# Learned estimates of DFT results for real and hypothetical materials

Ga1 Hf1 in Cmcm | ML-r²SCAN | intrinsic resistivity at 300 K: 24.0 μΩ-cm
Ba2 F4 K1 Li1 O2 in Cmc2₁ | ML-HSE06 | predicted E_gap: 4.60 eV
Au host with Os solute at T = 650 K | ML-r²SCAN | free energy of solute segregation to grain boundaries: -0.10 eV
Hf1 S4 Se2 Sr2 Zr1 in P2₁/m, strontium vacancy | ML-r2SCAN with HSE06 band edges (remark: further charges may be stable) | (0/+) donor level above the valence band: 0.24 eV